Estimates, from a fitted model

Columns: ML-estimated static dielectric constant; ML-estimated thermal conductivity [W/(m K)]; ML-estimated ΔH_f [eV/atom]
P-3m1 Ba₅NbO₁₅P₃: 11.0 1.79 -3.17
Cm Sr4YbB3O10: 10.7 2.64 -3.26
Rb5(PO4)Se: 6.9 0.76 -2.03
CoHfO₆V: 14.7 3.16 -2.55
Pnma CaEuO₆Ru: 19.7 2.85 -2.17
Bi₂MnNiO₆: 30.3 1.93 -1.47
Cm Ba3.3Sr0.7ErB3O10: 11.5 1.45 -3.23
Eu₂O₅Si: 11.7 4.25 -3.44
ClGeN: 7.1 9.2 -0.55
Bi₂Se₂.₉₁S₀.₀₉: 93 0.86 -0.29
BaZrSe3: 57 0.79 -1.89
Ba₂NdO₆Ta: 38.9 1.98 -3.42
Sn4P3Pd2H6NO12: 11.6 1.31 -1.47
CuI₂: 7.9 1.48 -0.23
ErMoHO5: 11.8 1.90 -2.49
Cl₅FeRb₂: 7.2 1.16 -1.70
Zn₀.₁₆Ca₀.₈₄O: 12.5 4.67 -3.04
NaTiTaO5: 35.5 2.42 -3.00
CaCdO₅Pr₂: 23.9 1.84 -3.05
FFe₇Mn₃O₁₃: 17.4 6.3 -1.86
Cl₂CuSe₂Sr₂: 11.3 1.06 -1.89
Hf₃O₁₅Sr₅Ti₂: 55 4.23 -3.59
K4O6: 6.5 1.70 -1.09
F₄Tc: 6.0 2.76 -2.28
CsNb₂O₇Tb: 53 1.07 -3.09
Ba2CaSi2O7: 10.6 1.78 -3.41
Be₃Ge₃K₆P₈: 10.9 2.83 -0.49
Cl₂MnNd₂O₁₃Te₅: 13.0 1.08 -1.89
Bi₂Na₄O₅: 13.4 1.72 -1.52
Sc2Se2S: 19.9 3.01 -2.00
Ba₂NbY₀.₁₅In₀.₈₅La₀.₀₃₆O₆.₀₅: 33.7 2.72 -3.02
O₀.₀₂Se₀.₉₈: 11.4 1.17 0.02